Estimated by a model fitted to DFT

{"formula": "SiC", "sg": "F-43m", "case": "Cl migration by the interstitial mechanism, 3C, charge +3", "xc": "ML-estimated HSE06", "migration barrier [eV]": 2.71}